Machine-learning estimates, not calculations

InP, Cl on the P site adjacent to Ga on the P site | estimated hybrid DFT (HSE06) (remark: shallow levels aren't counted) | transition level above valence band (+3/+2): 0.02 eV
diamond-cubic Ge [Fd-3m], vacancy of Ge next to interstitial K | estimated hybrid DFT (HSE06) (remark: shallow levels aren't counted) | transition level above valence band (-1/-2): 0.36 eV
GaN, antisite N on the Ga sublattice adjacent to Sr on the Ga site | ML-hybrid DFT (HSE06) (remark: shallow levels aren't counted) | transition level above valence band (-1/-2): 3.07 eV
cubic BAs [F-43m], C on B's site next to W on B's site | ML-predicted hybrid DFT (HSE06) (remark: shallow levels aren't counted) | transition level above valence band (+1/0): 1.12 eV
HfZrO4 [Pc], La on Hf's site next to a vacancy of Hf, an ordered alloy | estimated hybrid DFT (HSE06) (remark: shallow levels aren't counted) | transition level above valence band (+1/0): 0.79 eV
wurtzite AlN [P63mc], O on N's site next to Sn on Al's site | ML-predicted hybrid DFT (HSE06) (remark: shallow levels aren't counted) | transition level above valence band (0/-2): 5.26 eV
GaSb, Be in an interstitial position adjacent to Cu in an interstitial position | surrogate hybrid DFT (HSE06) (remark: shallow levels aren't counted) | transition level above valence band (+3/+1): 0.05 eV
InGaZnO$_4$ [P2/m], Ge on the Ga site adjacent to a Zn vacancy defect, chemically ordered alloy | surrogate hybrid DFT (HSE06) (remark: shallow levels aren't counted) | transition level above valence band (+2/-1): 0.84 eV